formula, symmetry, system, functional, remark, result
orthorhombic Al3AuF2La10Zn5, "Pnma, #62", -, ML-r²SCAN, -, predicted VBM–CBM gap 0.00 eV
amorphous As oxynitride with 27% N, -, -, an ML model of a learned potential, -, specific mass 3.96 g/cm^3
amorphous FeNbB (atomic ratio Fe:Nb:B = 60:23:17), -, -, ML-r²SCAN, a learned potential made the glass, gravimetric density 7.75 g/cm^3
tetragonal CuMnZn6, "P4/mmm, #123", -, ML-r²SCAN, -, shear modulus of elasticity 42.1 GPa
TiO2, P321, P on Ti's site, ML-r2SCAN with HSE06 band edges, further charges may be stable, (+/0) charge transition level above the VBM 3.61 eV
amorphous SiO2/HfO2 with an oxide layer of 75% Sc and 25% Pr, -, -, ML-r²SCAN, a learned potential made the glass; this method failed a lab check; the HfO2 is largely crystalline, threshold voltage shift -0.268 V
Fm-3m CaF2(111) on I4/mcm KInTe2(110), -, -, ML-r2SCAN+rVV10, this method failed a lab check, work of interfacial separation 0.20 J/m2
Cd0.5625Mg0.4375Te/Hg0.5Cd0.375Mg0.125S0.5625Te0.4375 on GaSb(001), -, -, ML-HSE06 + spin-orbit coupling, this method failed a lab check, valence-band edge of Cd0.5625Mg0.4375Te above that of Hg0.5Cd0.375Mg0.125S0.5625Te0.4375 0.16 eV